Surrogate-model predictions for known or invented materials (not calculations)

ML-r2SCAN run on Rh8Si2Co in C2/m, (11-3) surface finished: work function Φ = 4.91 eV
ML-r2SCAN run on CsCuBeS2 in Cmme finished: high-frequency relative permittivity = 4.46